ML estimates

1. Im-3m Ta(110) on P-6m2 WN(10-12): ML-r2SCAN+rVV10 (remark: this method failed a lab check) W_sep 5.42 J/m^2
2. monolayer GeS on Co(0001): ML-r2SCAN+rVV10 work of adhesion W_adh for rigid separation 2.47 J/m^2
3. amorphous titanium-cobalt-nitrogen (24 at.% Ti, 11 at.% Co and 65 at.% N): ML-r2SCAN meta-GGA (remark: a learned potential made the glass) E_form -0.80 eV atom⁻¹
4. rhombohedral Bi(0001) contact to rhombohedral ZnPtF6(01-12): ML-r2SCAN+rVV10 with HSE06 band edges (remark: this method failed a lab check) n-type barrier height 0.61 eV
5. NiPu in No. 63: ML-DFT (PBEsol) bulk elastic modulus 97 GPa
6. Rh2Zr2Mg in No. 127: ML-r2SCAN meta-GGA heat of formation -0.67 eV atom⁻¹
7. Sc5As4S in Immm: ML-r2SCAN meta-GGA electron-phonon resistivity at 300 K 18.1 μΩ-cm
8. Hf(0001) on Ti5Si3(10−10) (Mn5Si3 structure): ML-r2SCAN+rVV10 (remark: this method failed a lab check) W_sep 3.99 J/m^2
9. crystalline WZrN2 on amorphous HfSiO4 with 4.5 O/nm² between them: ML-r2SCAN meta-GGA (remark: a learned potential made the glass; this method failed a lab check) effective work function (EWF) 4.71 eV
10. Ca6Ni9Ge2As4 in P4mm: ML-r2SCAN meta-GGA bulk elastic modulus 77 GPa
11. SiGe (Ge content 56.25%)/SiGe (Ge content 25%) interface, (110) orientation, at the in-plane lattice constant of Ge: ML-HSE06 with spin–orbit coupling (remark: this method failed a lab check) conduction band offset E_c(Si0.75Ge0.25) − E_c(Si0.4375Ge0.5625) -0.20 eV
12. Fe2Ni3Sr3O12 in No. 230: ML-r2SCAN+U elastic shear modulus 60 GPa